Calculated results with some random noise added

approximate HSE06 gives Al on Zn's site next to Mg on Zn's site in InGaZnO4 in P2/m (an ordered alloy) a binding energy of the complex (energy released on pairing) for neutral pair from neutral constituents of 0.07 eV. approximate HSE06 predicts that the Sc_Hf–Zr_Hf complex in o-HfO2 in Pca21 has a binding energy of the complex (energy released on pairing) for (Sc_Hf–Zr_Hf)[0] formed from Sc_Hf[0] + Zr_Hf[0] of -0.23 eV. approximate HSE06 predicts that the Sn_Si–Cu_i complex in c-Si has a binding energy of the complex (energy released on pairing) for neutral pair from neutral constituents of 0.18 eV. approximate HSE06 gives Li on Al's site in alpha-Al2O3 in R-3c (remark: the host may rearrange around Li_Al(+1)) a (0/+1) charge transition level above the VBM of 0.5 eV. approximate HSE06 gives the Ti_Si–C_i complex in 4H-CSi a binding energy of the complex (energy released on pairing) for neutral pair from neutral constituents of 1.63 eV. approximate HSE06 predicts that the Ta_Hf–V_O complex in ordered Hf0.5Zr0.5O2 in Pc (an ordered alloy) (remark: some electrons of Ta_Hf–v_O(-5) may be the host's own; Ta_Hf–v_O(-5) may not be converged; some electrons of Ta_Hf(-3) may be the host's own) has a binding energy of the complex (energy released on pairing) for (Ta_Hf–V_O)[-5] formed from Ta_Hf[-3] + V_O[-2] of 0.79 eV. approximate HSE06 predicts that interstitial germanium (Ge_i) diffusion in O2Zr in P21/c (monoclinic, net charge 0) has an E_m in the (1 0 0) plane of 2.64 eV. approximate HSE06 predicts that the V_O–H_i complex in rutile (O2Ti) (remark: sensitive to the host's soft mode; the atom fills the vacancy) has a binding energy of the complex (energy released on pairing) for (V_O–H_i)[0] formed from V_O[0] + H_i[0] of 0.87 eV. approximate HSE06 gives the C_Si–V_N complex in β-N4Si3 in P63/m (remark: C_Si–v_N can rearrange into a lower defect) a binding energy of the complex (energy released on pairing) for (C_Si–V_N)[0] formed from C_Si[0] + V_N[0] of 2.47 eV. approximate HSE06 predicts that the C_Ga–In_Ga complex in wurtzite GaN in P63mc has a binding energy of the complex (energy released on pairing) for (C_Ga–In_Ga)[0] formed from C_Ga[+1] + In_Ga[0] + e⁻ of 0.41 eV. approximate HSE06 predicts that the B_Si–Ga_Si complex in α-quartz O2Si in P3221 has a (-2/-1) charge transition level below the CBM of 4.08 eV. approximate HSE06 gives the Zn_Al–Zr_Al complex in 2H-AlN a binding energy of the complex (energy released on pairing) for neutral pair from neutral constituents of 4.43 eV. approximate HSE06 predicts that the C_As–S_As complex in zinc-blende AsGa has a binding energy of the complex (energy released on pairing) for Fermi energy at mid-gap of 0.44 eV.